Estimates from a network trained on simulations for real and hypothetical materials (not simulated directly).

[ML-hybrid DFT (HSE06)] Y0.51Si0.49O1.745 glass (remark: a learned potential made the glass): predicted gap with tail states = 5.67 eV
[ML-DFT (r2SCAN)] LaZrCo10 (P1): modulus of elasticity in shear = 48.6 GPa